Calculated results with some random noise added

## alpha-Al2O3, Mg_Al-V_O pair
approximate HSE06 results
binding energy (positive if they attract) (between neutral defects): 3.79 eV

## polar orthorhombic HfO2, Al on the Hf sublattice directly beside a single Ta atom replacing Hf
approximate HSE06 results
+1/0 level below the conduction band minimum: 4.84 eV

## germanium, Mn_int(+2), unpaired electrons: 5
approximate r2SCAN results
migration enthalpy (in all three dimensions): 0.37 eV

## wurtzite GaN, Mg at a Ga site next to a F atom at an interstitial site
approximate HSE06 results
remark: Mg_Ga–F_i can rearrange into a lower defect
transition level above valence band (0/-1): 1.42 eV